Estimated by a model fitted to DFT

estimated HSE06 run on 4H-SiC, As interstitial, q = 0 finished: migration barrier = 1.71 eV
ML-predicted HSE06 run on α-Al2O3, P_O substitution beside Ca on the Al site finished: binding energy with the Fermi level at the valence band's top = 2.91 eV